Rough figures, taken from calculations and perturbed at random

alpha-SnO, O-site N neighboring Sn-site Ga | approximate HSE | binding energy E_b (Fermi level at the valence band maximum, positive means attraction) 0.73 eV
C54 TiSi2 [Fddd, orthorhombic], vacancy-mediated Ge diffusion on the Ti sublattice | approximate r²SCAN | [1 0 -1] migration barrier 3.01 eV
3C-SiC [F-43m, cubic], interstitial H atom neighboring a vacancy on the C sublattice | approximate HSE | donor ionization energy (+1/0) 0.49 eV
zinc-blende BAs [F-43m, cubic], interstitial Ar diffusion, q = 0 | approximate HSE | 3D migration barrier 1.71 eV
Si2N2O [Cmc21, orthorhombic], Si-site P neighboring Si-site B | approximate HSE (remark: some electrons of B_Si–P_Si(-4) may be the host's own; B_Si–P_Si(-4) may not be converged; the host may rearrange around B_Si–P_Si(-4)) | (−2/−4) level relative to the valence band maximum 5.78 eV
ZnTe, vacancy-mediated Ga diffusion on the Zn sublattice, q = -1 | approximate HSE | 3D migration barrier 1.79 eV
monoclinic HfO2, Hf-site Y neighboring Hf-site Ta | approximate HSE | binding energy E_b (Ta_Hf (q = +1) + Y_Hf (q = -1) → (Ta_Hf–Y_Hf) (q = 0), positive means attraction) -0.17 eV
theta-Al2O3 [C2/m, monoclinic], interstitial H atom neighboring Al-site Mg | approximate HSE | binding energy E_b (Mg_Al (q = -1) + H_i (q = -1) → (Mg_Al–H_i) (q = -2), positive means attraction) -0.25 eV
diamond (C), substitutional S atom neighboring a substitutional As atom | approximate HSE (remark: As_C–S_C(+1) has rearranged away from the named sites; the host may rearrange around As_C–S_C(+1)) | (+2/+1) level's depth below the conduction band minimum 3.77 eV
zinc-blende ZnS, zinc divacancy | approximate HSE (remark: v_Zn–v_Zn can rearrange into a lower defect) | binding energy E_b (V_Zn (q = -2) + V_Zn (q = 0) → (V_Zn–V_Zn) (q = -2), positive means attraction) 0.83 eV
GaP, vacancy on the P sublattice neighboring Ga-site Si | approximate HSE (remark: Si_Ga–v_P can rearrange into a lower defect; v_P can rearrange into a lower defect) | binding energy E_b (Si_Ga (q = +1) + V_P (q = -2) → (Si_Ga–V_P) (q = -1), positive means attraction) 1.01 eV
rutile TiO2, interstitial H atom neighboring a vacancy on the O sublattice | approximate HSE (remark: sensitive to the host's soft mode; v_O–H_i(+3) may not be converged; the atom fills the vacancy) | (+3/+1) level relative to the valence band maximum 2.73 eV
β-Ga2O3, vacancy on the Ga sublattice neighboring O-site S | approximate HSE (remark: S_O–v_Ga(+5) may not be converged; S_O–v_Ga can rearrange into a lower defect; S_O(+4) may not be converged; the host may rearrange around S_O(+4); v_Ga(+1) can rearrange into a lower defect; the host may rearrange around v_Ga(+1); v_Ga can rearrange into a lower defect) | binding energy E_b (S_O (q = +4) + V_Ga (q = +1) → (S_O–V_Ga) (q = +5), positive means attraction) 6.82 eV
α-CaF2, interstitial H atom neighboring an interstitial H atom | approximate HSE | (0/−2) level's depth below the conduction band minimum 1.52 eV
InGaZnO4 [P2/m], Ga on Zn's site next to N on O's site, an ordered alloy | approximate HSE | binding energy E_b (Ga_Zn (q = +1) + N_O (q = 0) → (Ga_Zn–N_O) (q = +1), positive means attraction) -0.3 eV
ZnO, vacancy-mediated Ga diffusion on the Zn sublattice, q = -1 | approximate r²SCAN | migration barrier in the (0 0 1) plane 1.29 eV
Si, substitutional S atom neighboring a substitutional Pt atom | approximate HSE | (+1/0) level relative to the valence band maximum 0.75 eV
low quartz (SiO2), interstitial F atom neighboring Si-site Ge | approximate HSE (remark: Ge_Si–F_i can rearrange into a lower defect; F_i can rearrange into a lower defect) | binding energy E_b (Ge_Si (q = 0) + F_i (q = -1) → (Ge_Si–F_i) (q = -1), positive means attraction) -0.08 eV
zircon-type HfSiO4 [I41/amd, tetragonal], interstitial Co diffusion, q = 0, unpaired electrons: 1 | approximate HSE | [0 0 1] migration barrier 0.57 eV
GaAs, Ga-on-As antisite neighboring Ga-site Cu | approximate HSE (remark: Cu_Ga–Ga_As(+2) can rearrange into a lower defect; Cu_Ga–Ga_As can rearrange into a lower defect) | (+2/0) level relative to the valence band maximum 0.6 eV
HfZrO4 [Pc, monoclinic], Hf-site Si neighboring O-site F, long-range-ordered alloy | approximate HSE (remark: some electrons of F_O–Si_Hf(-5) may be the host's own; F_O–Si_Hf(-5) may not be converged; some electrons of Si_Hf(-2) may be the host's own) | binding energy E_b (Fermi level at the conduction band minimum, positive means attraction) 0.56 eV
rutile SnO2, Sn-site Zn neighboring Sn-site Sb | approximate HSE | (+2/+1) level relative to the valence band maximum -0.1 eV
bixbyite In2O3 [Ia-3, cubic], vacancy on the O sublattice neighboring In-site Si | approximate HSE | binding energy E_b (neutral pair from neutral constituents, positive means attraction) 0.23 eV
monoclinic ZrO2 [P21/c, monoclinic], interstitial Pt diffusion, q = 0 | approximate HSE (remark: The lowest form's or the saddle's largest moves, in the smaller cell and then in HSE06, add up to over 0.8 Å, so HSE06's value is less sure) | migration barrier in the (1 0 0) plane 2.5 eV
CdTe, tellurium divacancy | approximate HSE | binding energy E_b (V_Te (q = 0) + V_Te (q = 0) → (V_Te–V_Te) (q = 0), positive means attraction) 0.24 eV
β-Si3N4 [P63/m], C on Si's site | approximate HSE | (+1/0) level relative to the valence band maximum 0.04 eV
AlAs, interstitial Ta diffusion, q = +2, unpaired electrons: 3 | approximate r²SCAN (remark: If the spin changes on the way, to 1 unpaired electrons, the barrier in r2SCAN could be as low as 2.27 eV; If the spin changes on the way, to 1 unpaired electrons, the barrier in HSE06 could be as low as 2.34 eV) | 3D migration barrier 1.97 eV
wurtzite GaN [P63mc], Al on Ga's site next to interstitial Ga | approximate HSE (remark: Al_Ga–Ga_i(+3) has rearranged away from the named sites) | binding energy E_b (Fermi level at the valence band maximum, positive means attraction) 0.74 eV
AlN, N self-interstitial neighboring N-site O | approximate HSE (remark: O_N–N_i(+3) is lower with its parts further apart; the host may rearrange around O_N–N_i(+3); O_N–N_i(+2) is lower with its parts further apart; the host may rearrange around O_N–N_i(+2)) | (+3/+2) level relative to the valence band maximum -0.66 eV
ZrSiO4 [I41/amd], La on Zr's site next to N on O's site | approximate HSE | binding energy E_b (neutral pair from neutral constituents, positive means attraction) 1.94 eV
rhombohedral YOF [R-3m, rhombohedral], interstitial Ti diffusion, q = +4 | approximate r²SCAN (remark: r2SCAN's barrier changed by +0.55 eV from the smaller supercell to the larger, so it may not be converged in the cell's size; In r2SCAN a form with the displaced host atom further from the guest, or the host further rearranged, lies up to 0.8 eV below the lowest compact form; In r2SCAN the search met a form with two or more host atoms on other elements' sites, 3.5 eV under the path's top; The r2SCAN search in 96 sites also met a path whose top is at only about 2.0 eV) | migration barrier in the (0 0 1) plane 2.61 eV
rutile GeO2 [P42/mnm, tetragonal], Ge-site Ga neighboring Ge-site Ga | approximate HSE | binding energy E_b (Ga_Ge (q = 0) + Ga_Ge (q = 0) → (Ga_Ge–Ga_Ge) (q = 0), positive means attraction) 0.17 eV